Ba₈Ca₇MgZn₈N₁₆ [I4mm, #107] by ML-r2SCAN (remark: without LO-TO splitting) → highest zone-center phonon 697 cm⁻¹
SrCaVF₆ [P-31c, #163] by ML-r2SCAN+U → electron effective mass 0.57 electron masses